# ML estimates for materials that may not exist

ML-r2SCAN+rVV10 predicts that Ir (111)/FeB-type ZrSi (210) (remark: this method failed a lab check) has a work of separation W_sep of 4.50 J/m^2.
ML-r2SCAN+rVV10 with HSE06 band edges predicts that Fd-3m Si(111) on P63mc ZnS(10-10) [4H polytype] has a valence band offset of Si with respect to ZnS of 1.66 eV.
ML-r2SCAN+rVV10 with HSE06 band edges predicts that GaGeTe (0001) [R-3m] covered by LaOBr (001) [P4/nmm] has a valence band offset of LaOBr with respect to GaGeTe of -3.08 eV.
ML-r2SCAN+rVV10 gives O12 Sr4 Ti1 Zr3 (space group #123) an effective mass of electrons of 0.78 m_e.